Surrogate-model predictions

Compound & Theory & Remark & Work of separation (WoS) [J/m^2] \\
\hline
niobium phosphide (001)/silver thiophosphate (100) junction & surrogate r²SCAN+rVV10 & this method failed a lab check: work of separation & 2.73 \\
Fm-3m HfB12(110) on I4/mcm Nb5Si3(110) & surrogate r²SCAN+rVV10 & - & 4.62 \\
Ti₆O(101̄0)/ScAlCO(011̄2) junction & surrogate r²SCAN+rVV10 & this method failed a lab check: work of separation & 2.14 \\
HoMg(100)/AlGaN₂(010) [wurtzite (10-10)] junction & surrogate r²SCAN+rVV10 & this method failed a lab check: work of separation & 2.95 \\
ytterbium(100)/potassium magnesium fluoride (110) junction & surrogate r²SCAN+rVV10 & this method failed a lab check: work of separation & 0.91 \\
Pm-3n Mo3Si(111) on Cmcm TiSi2(010) & surrogate r²SCAN+rVV10 & - & 4.43 \\
Pm-3m YZn(111) on I4/mcm KInTe2(100) & surrogate r²SCAN+rVV10 & this method failed a lab check: work of separation & 1.6 \\
B₁₃C₂(011̄2)/CuBS₂(103) junction & surrogate r²SCAN+rVV10 & this method failed a lab check: work of separation & 2.04 \\